Surrogate-model predictions

Formula, Method, Separation work [J m-2]
Cd(10-10) on a Pt2B(10-10) substrate, ML-predicted r2SCAN+rVV10, 2.36
RbO(001) on a tetragonal PbTiO3(100) substrate, ML-predicted r2SCAN+rVV10, 0.46
Ca2SnO4(010) on a CdZnTe2(100) [zincblende (110)] substrate, ML-predicted r2SCAN+rVV10, 0.59
HfSi2(010) on a Ni(111) substrate, ML-predicted r2SCAN+rVV10, 4.73
P42/mnm RuO2(100) on P-3m1 Ag2F(01-11), ML-predicted r2SCAN+rVV10, 1.33
ScBO3(10-14) on a SiO2(100) [I-42d] substrate, ML-predicted r2SCAN+rVV10, 2.29
CaZn2P2(0001) on a TlErS2(0001) substrate, ML-predicted r2SCAN+rVV10, 0.33
VTc(111) on a SiTe2(10-10) substrate, ML-predicted r2SCAN+rVV10, 3.14
ScPd3(100) on a TiSi2(111) [Fddd] substrate, ML-predicted r2SCAN+rVV10, 3.49
PrB6(111) on a Cr2AlC(0001) substrate, ML-predicted r2SCAN+rVV10, 4.22
BaAg5(0001) on a Nb3Al2C(100) substrate, ML-predicted r2SCAN+rVV10, 2.37
ScAl3(110) on an Ir(110) substrate, ML-predicted r2SCAN+rVV10, 5.18